# Machine-learning estimates for materials that may not exist (not first-principles results)

compound, space group, case, theory, remark, result
CrVN2, "P-6m2, hexagonal", -, ML-r2SCAN, -, average linear thermal expansion coefficient at 300 K 5.9 ppm/°C
double perovskite lanthanum magnesium titanate, -, N substitutional on O, ML-r2SCAN with HSE06 band edges, further charges may be stable, charge-state transition level (0/-1) referenced to the VBM 1.80 eV
SmTlSbSeS4, R-3m, -, ML-HSE06, 4f levels left out, estimated energy gap 0.00 eV
Sr10Y3Co6Ge7C3, I-4m2, -, ML-r2SCAN, -, formation energy -0.42 eV atom⁻¹